{"formula": "In0.75Al0.1875Ga0.0625As/In0.375Ga0.625P on In0.75Al0.25As(001)", "xc": "ML-HSE06 + SOC", "remark": "this method failed a lab check", "conduction-band offset (In0.375Ga0.625P minus In0.75Al0.1875Ga0.0625As) [eV]": 0.35}
{"formula": "Rh3RuZr4", "sg": "No. 123", "xc": "ML-r2SCAN", "compression modulus [GPa]": 178}